crystal; space group; functional; result
ZrPt5Ga (211); P4/mmm; ML-r2SCAN; work function 4.9 eV
Rb2HfTe3; C2/m; ML-r2SCAN; mean lattice thermal conductivity with one isotope of each element at 300 K by the Boltzmann equation in r2SCAN 0.7 W/(m K)